Approximate values from a learned model for materials that may not exist (not simulated directly):

With ML-DFT (r2SCAN), we obtain for Rb₄LiAg₃Se₄ [Amm2] (at 300 K) a lattice thermal conductivity (c) of 0.45 W/(m K).
With ML-r2SCAN+rVV10 shifted to the HSE06 gap, we obtain for ordered Cs₀.₅Rb₀.₅TlCl₄ [I4̄] a birefringence at 589 nm of 0.0178.
With ML-DFT (r2SCAN), we obtain for SrMnAsF [P4/nmm] an estimated gap slope with log volume of 1.20 eV.
Calculations on GaTaTe₂ [P6̄m2] with ML-DFT (r2SCAN) yield a unscreened plasma energy of free electrons of 3.06 eV.